Rough figures, taken from calculations and perturbed at random.

For the lowest energy found relative to the nearest pair (charge +1, 3.85 Å apart) for the In–Se complex (InSi–SeSi) in diamond cubic Si, the approximate DFT-r2SCAN value is about 0.85 eV.
Approximate r2SCAN+rVV10 with HSE06 band edges predicts the valence offset (film less substrate) for Fd-3m MgAl2O4(111) on C2/c SnNb2O6(100) to be about -1.54 eV.
Question: For the O–vacancy complex (OF–VF) in CaF2 (Fm-3m), what is the binding energy (positive if they attract) (Fermi level at mid-gap) in approximate DFT-HSE06? Answer: 0.97 eV.
In approximate r2SCAN+rVV10 with HSE06 band edges, the electron barrier from the lower sheet into the upper associated with Mo0.5W0.5S2 on HfSeS is 0.65 eV.
Within approximate DFT-HSE06, the metastable transition level above valence band (-2/-3) for the F–vacancy complex (FO–VHf) in HfO2 (Pca21) (remark: F_O–v_Hf can rearrange into a lower defect) comes to about 1.37 eV.
For the partition energy (inside Si0.5Ge0.5 less inside Ge) for Si0.5Ge0.5 on Ge(001) with a substitutional Sn impurity (Ge or Si site) at the interface (at a coverage of 1.55 × 10¹⁴ atoms cm⁻²) (remark: the alloy is an ordered stand-in), the approximate DFT-r2SCAN value is about 0.0 eV.
For the cubic CdSe(111)A/hexagonal MoS2(0001) heterojunction, we find the approximate r2SCAN+rVV10 with HSE06 band edges conduction offset (film less substrate) to be 0.45 eV.
For an AlAsP (12.5% P)/Al0.25Ga0.75As0.9375P0.0625 heterostructure (substrate: GaAs(001)), the electron barrier from the first layer into the second at the approximate HSE06 with spin–orbit coupling level of theory is -0.01 eV.
Based on approximate DFT-HSE06, the binding energy (positive if they attract) (between neutral defects) for the Ge–Fe complex (Ge_Si–Fe_i) in diamond cubic Si (Fd-3m) is estimated at 0.3 eV.
Result for C on P's site next to O on P's site in zinc-blende InP (F-43m), approximate DFT-HSE06 level, binding energy (positive if they attract) (between neutral defects): 1.70 eV.
The approximate DFT-r2SCAN number for the partition energy (inside Si0.75Ge0.25 less inside Si) of the Si0.75Ge0.25/Si(001) heterojunction with H incorporated interstitially at the interface (at a coverage of 1.69 × 10¹⁴ atoms cm⁻²) (remark: the alloy is an ordered stand-in) is about 0.08 eV.
We consider the cubic InSb(100)/orthorhombic BiF3(010) heterojunction, for which the approximate r2SCAN+rVV10 with HSE06 band edges valence offset (film less substrate) is 4.71 eV.
Question: For the Si0.75Ge0.25/Si(110) heterojunction with O incorporated interstitially at the interface (at a coverage of 1.19 × 10¹⁴ atoms cm⁻²) (remark: the alloy is an ordered stand-in), what is the shift of the band offsets (Si0.75Ge0.25 less Si) in approximate DFT-r2SCAN? Answer: 0.0 eV.
